1. amorphous Si26Ge10S54Te10: ML-HSE06 (remark: a learned potential made the glass) estimated band gap excluding tail states 2.79 eV
2. monoclinic BaLiAs [P2_1/c]: ML-r2SCAN and r2SCAN+rVV10 optical permittivity ε_opt 8.0
3. Hf12FeNiGe2B [P3m1], (10-10) surface: an ML model of the study of adsorption in HSE06+D4 (starting from r2SCAN's structures) energy of adsorption of fluorine from D4-corrected HSE06 -3.04 eV
4. orthorhombic K5OBrCl2 (100) surface [Immm]: ML-r2SCAN+rVV10 E_vac − E_VBM 2.90 eV
5. tetragonal Ti4Pd5 (100) surface [I4/mmm]: ML-r²SCAN electron work function 4.08 eV
6. triclinic C20H12ON8Pd [P-1]: ML-HSE06 estimated electronic band gap 2.91 eV
7. largely disordered MgSr–Al2O3 interface: ML-r²SCAN (remark: a learned potential made the glass; this method failed a lab check) WF_eff 3.15 eV
8. amorphous Ni38P36Mg26 oxide: ML-r2SCAN+rVV10 (remark: a learned potential made the glass) E_form -2.46 eV/atom